Properties predicted by machine learning for known or invented materials:

cubic Pd7Au (Fm-3m) by ML-r2SCAN → volume per atom 15.2 Å³ per atom
orthorhombic Ca3Zn2Ge3 (Cmcm) by ML-r2SCAN → reflectivity at 450 nm 54.8 %
orthorhombic LaAl18Ga11Fe3Ir2 (Immm) by ML-r2SCAN → ρ × λ (best axis) 31.3 ×10⁻¹⁶ Ω m²
triclinic TbFeZn2 (P-1) by ML-r2SCAN → calculated density 8.39 g/cm^3
hexagonal Li10Mg2Nb2Al3B4 (P6/mmm) by ML-r2SCAN → ω_p,max 4.33 eV
tetragonal ScRhSn6 (P4/mmm) by ML-r2SCAN → interband imaginary permittivity ε″ at 2 eV 30.3
Mg2Si9Ge2N16 (P1) by ML-r2SCAN → c-axis electron effective mass 0.43 m_e
Mg4ZnIn7 (P-3m1) by ML-r2SCAN → 700–1350 nm absorption cross section per volume of a sphere in water in the small-particle limit 1.50 μm²/μm³
monoclinic LiGaSb2O7 (C2) by ML-r2SCAN → vibrational contribution to the free energy at 50 K 72.8 meV per atom
monoclinic SrWF5 (C2/c) by ML-r²SCAN+U → C13 55 GPa
a-La-Hf-O-N (cation ratio La:Hf = 66:34, N/(N+O) = 0.48) by ML-r²SCAN+rVV10 (remark: a learned potential made the glass) → avg. CN of cations 5.67
orthorhombic La4N2S3 (Pnnm) by ML-r2SCAN → frequency of the highest polar LO mode 548 cm⁻¹